Learned estimates of DFT results for real and hypothetical materials:

compound, symmetry, functional, result
AgAlSnSe4, "I-4, #82", ML-r²SCAN, effective hole mass 1.15 m_0
NiSb2F8, "C2/c, #15", ML-r²SCAN+U, effective hole mass 8.0 m_0
Na3Eu3Cr4Mo2O24, "P1, #1", ML-r²SCAN, effective hole mass 22.8 m_0
CsCaAs, "P2_1, #4", ML-r²SCAN+rVV10, effective hole mass 3.18 m_0
Na3Yb2CrO6, "C2/m, #12", ML-r²SCAN+U, effective hole mass 9.2 m_0
KICl4, C2/c, ML-r²SCAN+rVV10, effective hole mass 7.0 m_0
Sr6InSc(BO3)6, "R-3, #148", ML-r²SCAN+U, effective hole mass 13.6 m_0
chalcopyrite zinc tin antimonide, -, "ML-HSE06 with spin-orbit coupling where it matters, averaged at 300 K", direction-averaged hole mass from HSE06 0.243 m_0
C10H19NO6, P1, ML-r²SCAN+rVV10, effective hole mass 8.7 m_0
Pa2SCl8, "C2/m, #12", ML-r²SCAN+rVV10, effective hole mass 3.5 m_0
Mg2AlFeO5, "C2/m, #12", ML-r²SCAN, effective hole mass 4.0 m_0
La3Gd6Al2FeO18, "P2_1, #4", ML-r²SCAN+U, effective hole mass 8.4 m_0
PbSn7S8, "R3, #146", ML-r²SCAN+rVV10, effective hole mass 0.64 m_0
MgNiLaVO6, "Pm, #6", ML-r²SCAN, effective hole mass 4.9 m_0
La3Hf2BiSe5S6, R-3, ML-r²SCAN+rVV10, effective hole mass 0.95 m_0
Tl2Pb(VO4)2, P-3, ML-r²SCAN, effective hole mass 2.42 m_0